These calculated values have been blurred a little, so none is exact

{"formula": "monoclinic hafnia", "sg": "P21/c, #14", "case": "interstitial Au diffusion, +3 charge state", "xc": "approximate r2SCAN", "energy barrier for three-dimensional migration [eV]": 3.61}
{"formula": "4H-silicon carbide", "sg": "P63mc, #186", "case": "nearest-neighbor C_Si–V_Si pair", "xc": "approximate HSE06", "remark": "C_Si–v_Si can rearrange into a lower defect; v_Si can rearrange into a lower defect", "E_bind for neutral pair from neutral constituents (isolated defects minus complex) [eV]": -0.24}